At the ML-r²SCAN level, Ca6AlGaSb6 [No. 3] shows an electron Frohlich coupling of 0.62.
According to ML-r²SCAN, Ca3Nb9Fe6Pd7C5 [No. 213] has a lowest plasmon of 14.2 eV.